Surrogate-model predictions

At the ML-predicted r2SCAN+rVV10 level, the Ti5Si3 (0001)/TaNi2 (110) interface shows a work of separation of 4.33 J/m².
At the ML-predicted r2SCAN+rVV10 level, Pnma IrSi(010) on R-3m Ca2Pt3O8(0001) (remark: this method failed a lab check: work of separation) shows a work of separation of 0.69 J/m².